Ge5Te6S4 (space group Cc, #9) | ML-r2SCAN and r2SCAN+rVV10 | total (electronic + ionic) dielectric constant 10.0
Li3AlMo2O6(NO4)2 (space group P-1, #2) | ML-r2SCAN | total (electronic + ionic) dielectric constant 8.1